* ZrCs$_{2}$SeS$_{2}$ in Cmcm, no. 63: ML-r2SCAN+rVV10 shifted to the HSE06 gap onset of direct absorption at 1 per μm 2.65 eV
* Sr3Y4Mg8Zn4InAg2 in P21/m: ML-DFT (r2SCAN) lowest plasma frequency 1.96 eV
* trigonal Er$_{2}$O$_{2}$Se(0001)/cubic Mg$_{2}$Sn(111) heterostructure: ML-r2SCAN+rVV10 with HSE06 band edges (remark: 4f levels left out) conduction offset (film less substrate) 0.59 eV
* Ru$_{4}$MnRh$_{5}$ in P4/mmm, no. 123: ML-DFT (r2SCAN) sunlight absorbed by an opaque piece 22.1 %
* Cu$_{2}$CaSiS$_{4}$ in I222, no. 23: ML-r2SCAN shifted to the HSE06 gap refractive index at long wavelengths 2.42
* RhAu$_{2}$ZnTe$_{2}$Se$_{2}$ in C2, no. 5: ML-HSE06+D3 estimated band gap with spin-orbit coupling 0.25 eV
* Bi$_{2}$Sn$_{5}$Nb$_{3}$Li$_{6}$Sb$_{2}$S$_{6}$ in Cc, no. 9: ML-DFT (r2SCAN) electron polaron binding 17 meV
* MoLa$_{2}$N$_{3}$ in Immm, no. 71: ML-DFT (r2SCAN) least unscreened plasma energy over polarisations 1.76 eV
* TiLi$_{4}$Se$_{4}$ in I-42m, no. 121: ML-r2SCAN shifted to the HSE06 gap direct absorption at 589 nm 0.0 per μm
* Y$_{4}$Si$_{2}$Ag$_{6}$Sb$_{8}$Pt$_{3}$ in P3m1, no. 156: ML-DFT (r2SCAN) estimated band gap with spin-orbit coupling 0.00 eV
* MgGeSe in P3m1, no. 156: ML-r2SCAN+rVV10 universal anisotropy index 1.08
* V$_{2}$MnF$_{6}$ in C2/m, no. 12: ML-r2SCAN+U highest longitudinal phonon frequency at gamma 527 cm-1
* WK$_{2}$O$_{3}$S in P-1, no. 2: ML-DFT (r2SCAN) estimated least direct gap slope with log volume 0.58 eV
* KAl5S8 in C2/m: ML-r2SCAN+SOC r2SCAN gap with the coupling 2.74 eV
* Sn$_{4}$Ge$_{8}$Ir$_{9}$ in P2$_{1}$, no. 4: ML-DFT (r2SCAN) permittivity at 633 nm (ε1) 15.3
* Ag$_{3}$Tb$_{2}$RbS$_{5}$ in Cmcm, no. 63: ML-r2SCAN+rVV10 shifted to the HSE06 gap direct absorption at 589 nm 0.0 per μm
* amorphous C78H22 at 2.308 g/cm³: ML-r2SCAN+rVV10 (remark: a learned potential made the glass; the potential biases the coordination) mean coordination 3.3
* Gd3FeO6 in Cmc21, neutral Gd vacancy, Gd-rich: ML-DFT (r2SCAN) unrelaxed formation energy 14.9 eV
* Al$_{3}$Sc(111) deposited on ZrO$_{2}$(100) (polar orthorhombic hafnia type): ML-r2SCAN+rVV10 (remark: this method failed a lab check) work of adhesion (at most twice the metal's surface energy) 1.47 J/m²
* ScRhSi in Pnma: ML-DFT (r2SCAN) mean sound speed 4.07 km/s
* SnSrO$_{3}$ in I4/mcm, no. 140, point defect Sb$_{\mathrm{Sn}}$, growth conditions giving the lowest defect formation energy: ML-r2SCAN with HSE06 band edges (remark: further charges may be stable) formation energy with Fermi level at valence band top (charge 0) 0.43 eV
* Ru$_{6}$Ni$_{3}$Ti$_{7}$N$_{3}$ in Pm-3m, no. 221: ML-DFT (PBEsol) volume 12.2 Å³/atom
* InSr$_{2}$O$_{3}$F in P4/nmm, no. 129: ML-DFT (r2SCAN) distance to the next conduction band 0.63 eV
* Al$_{2}$CaSrGe$_{2}$N$_{6}$ in P1, no. 1: ML-HSE06+D3 magnetic moment 0.000 μB/atom